The numbers that follow are not calculations or measurements: all are machine-learned estimates of what the specified method would give. Some random noise has been added.

The table lists the ML-estimated HSE06 association energy for neutral pair from neutral constituents (energy released on pairing) for the Au interstitial complexed with an Y-for-Ge substitution in zinc-blende Si0.5Ge0.5 (modeled as an ordered alloy) as 2.6 eV.
Based on ML-estimated r2SCAN, the relaxed work of separation for the Bi(0001)/Ta2C(01-12) boundary decorated with Cl impurities at 2.9e14 cm⁻² (remark: not checked against measurements) is estimated at 0.8 J/m^2.
ML-estimated r2SCAN | Sb at a site normally held by Si at an interface site in the AgZn (relaxed from COD 9008800)/Si(111) stack (remark: an idealized interface) | segregation energy (negative when the best interface site is more stable than a site inside the semiconductor) | -1.1 eV
Our ML-estimated HSE06 estimate of the binding energy of the complex (neutral defects, energy released on pairing) for a nearest-neighbor Co_i–Zr_Si pair in Si is 1.37 eV.
In the ML-estimated HSE06 description of a complex of Li at a substitutional site and Li at a substitutional site in diamond cubic Si (#227), the binding energy (> 0 is attractive) for neutral defects is 2.1 eV.
The predicted relaxed work of separation for Al(111) on TaB(111) with 1.4e15 Cl atoms per square centimetre between them (remark: not checked against measurements), using ML-estimated r2SCAN, is 0.9 J/m^2.
Here the binding energy (positive if they attract) (between neutral defects) for the complex formed by ruthenium in an interstitial position and bismuth replacing oxygen (Ru_i–Bi_O) in ferroelectric orthorhombic hafnium oxide is given by ML-estimated HSE06 as about 3.50 eV.
Using ML-estimated HSE06, we find that the binding energy of the complex (neutral defects, > 0 is attractive) for P on N's site next to S on O's site in Si2N2O (Cmc21) is 0.98 eV.
For the bulk-to-interface segregation energy of Te on a host lattice site at the interface of TaB2 (AlB2 type) on Si(111) (remark: an idealized interface), ML-estimated r2SCAN yields -1.8 eV.
We consider an interstitial Na atom at the boundary between SiGe(110) and a film of C49-TiSi2 (remark: an idealized interface), for which the ML-estimated r2SCAN interface segregation energy (referenced to the dopant inside the semiconductor, negative if the best interface site attracts it) is -1.52 eV.
Going by ML-estimated HSE06, the E_bind (neutral pair from neutral constituents, energy released on pairing) for In on Ge's site next to interstitial Na in rutile GeO2 (P42/mnm) should be 3.35 eV.
ML-estimated HSE06 predicts the binding energy (positive if they attract) (between neutral defects) for a substitutional P impurity complexed with a substitutional N impurity in germanium (Ge) to be 1.3 eV.
For W(110)/LaAlO3(10-14) with 12.3 atoms of N per square nanometre between film and substrate (remark: not checked against measurements), ML-estimated r2SCAN gives the interfacial work of separation as 0.36 J/m^2.
